Machine-learning estimates, not calculations

Compound; Method; Remark; Result
Si(111)/rhombohedral InSe(0001); ML-r2SCAN+rVV10; -; work of separation per unit area 0.96 J/m²
Li(110) in contact with Zr-terminated aluminium diboride-type ZrB2(0001); ML-r2SCAN+rVV10; this method has passed no lab check, and failed one on pairs that react; interface separation energy 2.12 J/m²
P63/mmc Nb2GaC(0001) on R-3m MgCN2(01-12); ML-r2SCAN+rVV10; this method failed a lab check: work of separation; work of separation per unit area 1.58 J/m²
bcc W(110)/cubic C(100); ML-r2SCAN+rVV10; this method failed a lab check: work of separation; work of separation per unit area 5.3 J/m²
I-42m V3S(110) on I-42d CdSiAs2(110); ML-r2SCAN+rVV10; this method failed a lab check: work of separation; work of separation per unit area 1.8 J/m²
Im-3m Li(100) on Pm-3m MgPd(110); ML-r2SCAN+rVV10; -; work of separation per unit area 1.59 J/m²
Sn(110)/YCuO2(10-10); ML-r2SCAN+rVV10; this method failed a lab check: work of separation; work of separation per unit area 0.74 J/m²
Nb4N5(100)/CrO2(100); ML-r2SCAN+rVV10; -; work of separation per unit area 2.42 J/m²
R-3m Bi2Te3(0001) on R3m ZrCl2(0001); ML-r2SCAN+rVV10; -; work of separation per unit area 0.22 J/m²
P2/c ScNbO4(010) on I-42d AgInS2(101); ML-r2SCAN+rVV10; -; work of separation per unit area 0.55 J/m²
Cu3Al(021)/ThSe(100); ML-r2SCAN+rVV10; -; work of separation per unit area 2.03 J/m²
SrHfO3(010)/SrO(100); ML-r2SCAN+rVV10; -; work of separation per unit area 1.16 J/m²
TiSi2(001) [Fddd]/LaOF(001); ML-r2SCAN+rVV10; this method failed a lab check: work of separation; work of separation per unit area 1.49 J/m²
Cu3Sn(001)/SrCN2(11-20); ML-r2SCAN+rVV10; this method failed a lab check: work of separation; work of separation per unit area 0.69 J/m²
R-3m Ti5Al2C3(0001) on R-3m MgCN2(11-20); ML-r2SCAN+rVV10; this method failed a lab check: work of separation; work of separation per unit area 2.11 J/m²
Fm-3m TiN(100) on P63/mmc YCuO2(11-22); ML-r2SCAN+rVV10; this method failed a lab check: work of separation; work of separation per unit area 1.46 J/m²
Fm-3m Co(100) on I4/mmm Ca4As2O(103); ML-r2SCAN+rVV10; this method failed a lab check: work of separation; work of separation per unit area 2.17 J/m²
Ba2ZnSb2(110)/KDyS2(0001); ML-r2SCAN+rVV10; -; work of separation per unit area 0.63 J/m²
Cu2CdGeTe4(001)/LuNiSb(100); ML-r2SCAN+rVV10; -; work of separation per unit area 1.62 J/m²
TaIr3(110)/SnO(001); ML-r2SCAN+rVV10; this method failed a lab check: work of separation; work of separation per unit area 2.19 J/m²
Fe2B(001)/cubic C(100); ML-r2SCAN+rVV10; this method failed a lab check: work of separation; work of separation per unit area 5.3 J/m²
FePt(001)/CoSi2(111); ML-r2SCAN+rVV10; -; work of separation per unit area 3.96 J/m²
Cmcm ScSi(010) on R-3m Bi(0001); ML-r2SCAN+rVV10; -; work of separation per unit area 0.92 J/m²
Sb2Te(0001)/Se(10-10); ML-r2SCAN+rVV10; this method failed a lab check: work of separation; work of separation per unit area 0.27 J/m²